Estimates only: a machine-learned model predicted what each named method would give, and no value below is a calculation or measurement. Some random noise has been added.

The E_b for neutral defects (positive means attraction) obtained with estimated HSE06 for Sb on Ge's site next to interstitial Nb in diamond-cubic Ge (Fd-3m) is 0.5 eV.
For a layer of Bi(0001) on a substrate of CoSi2(110) with 1.57 ML of Mn sandwiched between them (remark: this method has passed no lab check, and failed one on pairs that react), estimated r2SCAN+rVV10 gives the impurity-modified work of separation as 1.3 J/m^2.
According to estimated r2SCAN, the interfacial segregation energy (energy at the preferred interface site, taking the semiconductor interior as zero) for interstitial Zr at the interface of Si(001) with an overlayer of a-Ta0.6Si0.4O2.3 (remark: an idealized interface; a learned potential made the glass) equals about -1.9 eV.
Next is Pt at an interstitial site held at a vacancy decorated with three Ga on adjacent substitutional sites in diamond cubic Si (Fd-3m), where estimated HSE06 puts the capture energy (drop in energy on adding one neutral interstitial to the neutral cluster) at 3.7 eV.
Estimated r2SCAN | the Ag(001)-on-MoO2(100) interface carrying a sheet density of 8.5e14 Si atoms per cm² (remark: not checked against measurements) | interfacial work of separation | about 1.3 J/m^2
Estimated HSE06 puts the sequential binding energy (energy with which the preformed neutral cluster holds one further neutral interstitial) for the complex formed when an interstitial Ni atom joins a single BiV defect in Ge at 2.7 eV.
